Estimates, from a fitted model

For each compound: ML-estimated coefficient of linear thermal expansion [ppm/K]; ML-estimated thermal conductivity [W/(cm K)]; ML-estimated enthalpy of formation from the elements [eV/atom]
Mo4Ag5InS16 | 16, 0.0109, -0.46
hexagonal MgNiW3O8 (space group P63mc, #186) | 6.9, 0.056, -2.08
Al2.01SiO4.43F1.35H0.65 | 7.4, 0.064, -3.26
Zn1.8Cu0.2 | 23, 0.82, -0.08
Mg2FeBr6 | 22, 0.0177, -1.46
Fe2Cl0.4452N0.1908O0.204 | 14, 0.0290, -0.35
Y0.778Lu0.219Yb0.003V0.7Nb0.3O4 | 5.2, 0.052, -3.24
Pt0.37Ru0.63 | 7.5, 0.75, 0.00
Ti6AlAu0.1Si0.9C4 | 9, 0.251, -0.89
TeCr2 | 16, 0.0403, -0.17
ScMo6S8 | 11, 0.0241, -0.96
NaGaPbS3 | 15, 0.0087, -0.89
TlCl3 (thallium(III) chloride) | 32, 0.0077, -0.82
Zn3CrN4 | 6.9, 0.149, -0.30
CoTaMo2 | 8, 0.153, -0.09
BaGaAg3O4 | 13, 0.0103, -1.38